1. Rb2TeAu2S in Cmcm, point defect Ba_Rb, at the chemical potential limit most favorable to the defect: ML-r2SCAN+rVV10 with HSE06 band edges (remark: further charges may be stable) formation energy with Fermi level in mid gap 0.89 eV
2. Sn3P4 in P-43m, point defect Sn_i, at the chemical potential limit most favorable to the defect: ML-r2SCAN with HSE06 band edges (remark: further charges may be stable) formation energy with Fermi level in mid gap 1.69 eV